Estimates from a network trained on simulations for materials that may not exist:

| crystal | space group | case | functional | result |
|---|---|---|---|---|
| monoclinic GaMg2AgSe4 | No. 8 | - | ML-r2SCAN+rVV10 | mean lattice thermal conductivity with one isotope of each element at 300 K by the Boltzmann equation in r2SCAN 1.29 W/(m K) |
| triclinic CaBAsO5 | No. 1 | 300 K | ML-DFT-r2SCAN | isotopically pure lattice thermal conductivity 3.5 W/(m K) |
| trigonal Ni2ZnF6 | No. 162 | 300 K | ML-r2SCAN+U | isotopically pure lattice thermal conductivity 8.6 W/(m K) |
| trigonal AgGaCd2Po2Te2 | No. 143 | temperature: 300 | ML-r2SCAN+rVV10 | mean lattice thermal conductivity with one isotope of each element at 300 K by the Boltzmann equation in r2SCAN 0.93 W/(m K) |
| monoclinic KGeMoO5 | No. 15 | 300 K | ML-DFT-r2SCAN | isotopically pure lattice thermal conductivity 4.0 W/(m K) |
| trigonal Sn9Ba2GeO16 | No. 147 | - | ML-DFT-r2SCAN | mean lattice thermal conductivity with one isotope of each element at 300 K by the Boltzmann equation in r2SCAN 2.35 W/(m K) |
| triclinic Sn3CaTe6Se2O20 | No. 2 | 300 K | ML-DFT-r2SCAN | isotopically pure lattice thermal conductivity 1.25 W/(m K) |
| monoclinic Ga2BaGe2O8 | No. 14 | - | ML-DFT-r2SCAN | mean lattice thermal conductivity with one isotope of each element at 300 K by the Boltzmann equation in r2SCAN 2.46 W/(m K) |
| In3LaN4 | P213 | temperature: 300 | ML-DFT-r2SCAN | mean lattice thermal conductivity with one isotope of each element at 300 K by the Boltzmann equation in r2SCAN 10.1 W/(m K) |
| monoclinic BiFrO2 | No. 15 | - | ML-DFT-r2SCAN | mean lattice thermal conductivity with one isotope of each element at 300 K by the Boltzmann equation in r2SCAN 1.34 W/(m K) |
| rhombohedral Ca8Li2O9 | No. 166 | 300 K | ML-DFT-r2SCAN | isotopically pure lattice thermal conductivity 7.4 W/(m K) |
| triclinic HgScLiCsF7 | No. 2 | - | ML-DFT-r2SCAN | mean lattice thermal conductivity with one isotope of each element at 300 K by the Boltzmann equation in r2SCAN 0.84 W/(m K) |
| Ba8Zr3Sb4O24 | Cmmm | at 300 K | ML-DFT-r2SCAN | isotopically pure lattice thermal conductivity 3.5 W/(m K) |
| monoclinic Zn14AgTlS16 | No. 8 | temperature: 300 | ML-DFT-r2SCAN | mean lattice thermal conductivity with one isotope of each element at 300 K by the Boltzmann equation in r2SCAN 5.6 W/(m K) |
| LiBaGdS3 | Cmcm | at 300 K | ML-DFT-r2SCAN | isotopically pure lattice thermal conductivity 2.66 W/(m K) |
| monoclinic VSr2O4F | No. 15 | - | ML-DFT-r2SCAN | mean lattice thermal conductivity with one isotope of each element at 300 K by the Boltzmann equation in r2SCAN 1.39 W/(m K) |
| monoclinic ULiO3Cl | No. 8 | 300 K | ML-DFT-r2SCAN | isotopically pure lattice thermal conductivity 2.77 W/(m K) |
| Ca3Al2As4 | Pnnm | - | ML-DFT-r2SCAN | mean lattice thermal conductivity with one isotope of each element at 300 K by the Boltzmann equation in r2SCAN 3.6 W/(m K) |
| trigonal ZnHgBaF6 | No. 149 | 300 K | ML-DFT-r2SCAN | isotopically pure lattice thermal conductivity 1.35 W/(m K) |
| trigonal MoSiP3 | No. 164 | temperature: 300 | ML-r2SCAN+rVV10 | mean lattice thermal conductivity with one isotope of each element at 300 K by the Boltzmann equation in r2SCAN 61 W/(m K) |
| trigonal Zr2ZnBaTe2O12 | No. 149 | temperature: 300 | ML-DFT-r2SCAN | mean lattice thermal conductivity with one isotope of each element at 300 K by the Boltzmann equation in r2SCAN 2.70 W/(m K) |
| monoclinic Sn3K2Cl8 | No. 12 | 300 K | ML-r2SCAN+U+rVV10 | isotopically pure lattice thermal conductivity 0.56 W/(m K) |
| Sr3V2S8 | Pmm2 | temperature: 300 | ML-r2SCAN+rVV10 | mean lattice thermal conductivity with one isotope of each element at 300 K by the Boltzmann equation in r2SCAN 0.69 W/(m K) |
| hexagonal V4Ag2Te3Mo2S12 | No. 193 | 300 K | ML-r2SCAN+rVV10 | isotopically pure lattice thermal conductivity 6.7 W/(m K) |